formula; symmetry; method; effective mass of electrons [m_e]
Ca2ZnCuSe4O16; R-3; ML-r2SCAN+U; 20